At the ML-r²SCAN and r²SCAN+rVV10 level, tetragonal Al2InNaSe4 (#97) shows a low-frequency dielectric constant of 23.2.